ML-r2SCAN predicts that Tm5Ir7 (space group No. 25) has a lowest plasmon frequency of 13.9 eV. ML-r2SCAN gives ScCu6Ga4 (space group P-6m2) a lowest plasmon frequency of 14.2 eV. ML-r2SCAN predicts that Sn2Co3B6 (space group No. 65) has a lowest plasmon frequency of 20.3 eV. ML-r2SCAN+rVV10 gives NbPt3Te4 (space group No. 215) a lowest plasmon frequency of 16.8 eV. ML-r2SCAN gives YTa2Al12AgAu (space group P-6m2) a lowest plasmon frequency of 16.0 eV. ML-r2SCAN+rVV10 gives Sr6Y3SiPN2 (space group No. 166) a lowest plasmon frequency of 10.0 eV. ML-r2SCAN predicts that Ag4CaSe5 (space group No. 87) has a lowest plasmon frequency of 5.9 eV. ML-r2SCAN gives Pd5Ga (space group C2/m) a lowest plasmon frequency of 17.8 eV. ML-r2SCAN predicts that ScPd4Sb (space group No. 216) has a lowest plasmon frequency of 11.1 eV. ML-r2SCAN gives Ca2RuGa2 (space group No. 12) a lowest plasmon frequency of 12.8 eV. ML-r2SCAN predicts that NiRh6Al5 (space group No. 65) has a lowest plasmon frequency of 20.3 eV. ML-r2SCAN gives Sr2Zr8Ag4Ru3 (space group No. 2) a lowest plasmon frequency of 12.5 eV.